Estimates for ideal, clean interfaces

the tetragonal ThOTe(001)/cubic perovskite RbCaF3(100) interface was studied in estimated r2SCAN+rVV10, where its separation work equals 0.26 J/m2.
the cubic Fe3O4(111)/cubic SrMg(100) interface was studied in estimated r2SCAN+rVV10, where its separation work equals 2.59 J/m2.
Within estimated r2SCAN+rVV10, the cubic LiZn(100)/cubic ZrMo2(110) interface is found to have a separation work of 2.71 J/m2.
Within estimated r2SCAN+rVV10, the cubic NiAl(110)/tetragonal YSi2(001) interface is found to have a separation work of 2.52 J/m2.
the orthorhombic Ba2ZnAs2(110)/orthorhombic LiC(112) interface was studied in estimated r2SCAN+rVV10, where its separation work equals 0.6 J/m2.
Within estimated r2SCAN+rVV10, the orthorhombic YGe(010)/orthorhombic CuTe(001) interface is found to have a separation work of 1.24 J/m2.
Within estimated r2SCAN+rVV10, F-43m AlSb(110) on I-42m Cu2CdSiTe4(110) is found to have a separation work of 0.77 J/m2.
Within estimated r2SCAN+rVV10, CuZn(110) on PdCoO2(01−12) (delafossite structure) (remark: this method has passed no lab check, and failed one on pairs that react) is found to have an ideal work of separation (W_sep) of 2.24 J/m2.
the tetragonal Nb5Se4(100)/hexagonal SrAs(10-10) interface was studied in estimated r2SCAN+rVV10 (remark: this method failed a lab check: work of separation), where its separation work equals 0.82 J/m2.
the hexagonal Ru(10-10)/monoclinic TaSb2(001) interface was studied in estimated r2SCAN+rVV10, where its separation work equals 4.49 J/m2.
Within estimated r2SCAN+rVV10, the orthorhombic CaSO4(001)/monoclinic AlNbO4(001) interface is found to have a separation work of 0.46 J/m2.
Within estimated r2SCAN+rVV10, the rhombohedral Sb(0001)/cubic TiW(100) [bcc (100)] interface is found to have a separation work of 2.39 J/m2.
Within estimated r2SCAN+rVV10, the trigonal NiTe2(0001)/monoclinic NiPS3(001) interface (remark: this method failed a lab check: work of separation) is found to have a separation work of 0.31 J/m2.
Within estimated r2SCAN+rVV10, the cubic V3Sb(110)/bct In(101) interface is found to have a separation work of 3.33 J/m2.
Within estimated r2SCAN+rVV10, P63/mmc Ru(0001) on Fddd RuAl2(001) (remark: this method failed a lab check: work of separation) is found to have a separation work of 4.78 J/m2.
Within estimated r2SCAN+rVV10, I4/m Nb5Te4(110) on I4/mcm Zr2Ni(211) is found to have a separation work of 2.04 J/m2.
the orthorhombic InOF(011)/monoclinic InTaO4(11-1) interface was studied in estimated r2SCAN+rVV10, where its separation work equals 1.58 J/m2.
Fd-3m LaPt2(110) on F-43m AlAs(100) was studied in estimated r2SCAN+rVV10 (remark: this method failed a lab check: work of separation), where its separation work equals 2.24 J/m2.
the α-SrTa2O6(100)/trigonal Si3N4(10-10) interface was studied in estimated r2SCAN+rVV10, where its separation work equals 2.49 J/m2.
Within estimated r2SCAN+rVV10, the 1T-PtTe2(0001)/trigonal CaMg2N2(0001) interface (remark: this method failed a lab check: work of separation) is found to have a separation work of 0.64 J/m2.
the tetragonal ZrH2(101)/cubic FeRh(100) interface was studied in estimated r2SCAN+rVV10, where its separation work equals 3.04 J/m2.
P6/mmm VB2(10-11) on P63/mmc PtSb(10-10) was studied in estimated r2SCAN+rVV10, where its separation work equals 1.37 J/m2.
the tetragonal NbRu(101)/t-HfO2(100) interface was studied in estimated r2SCAN+rVV10 (remark: this method failed a lab check: work of separation), where its separation work equals 2.29 J/m2.
Within estimated r2SCAN+rVV10, the body-centered cubic Na(110)/tetragonal CdZnTe2(100) [zincblende (110)] interface (remark: this method failed a lab check: work of separation) is found to have a separation work of 0.71 J/m2.